{"formula": "PdSi–CdSe(101̄0) interface", "xc": "ML-DFT (r2SCAN)", "interface energy [J/m²]": 0.76}
{"formula": "AuCu–Si(100) interface, with Hf segregation", "xc": "ML-r²SCAN with HSE06 band edges", "remark": "this method failed a lab check", "electron barrier [eV]": 0.44}
{"formula": "AgZn₂Mg₂Sb", "sg": "R3̄m", "xc": "ML-r²SCAN, quasi-harmonic to first order", "mean linear thermal expansion at 300 K by r2SCAN [10⁻⁶/K]": 23.0}
{"formula": "CuMn₂Ge", "sg": "P4/mmm", "xc": "ML-DFT (r2SCAN)", "remark": "without LO-TO splitting", "highest zone-center phonon frequency [cm-1]": 257}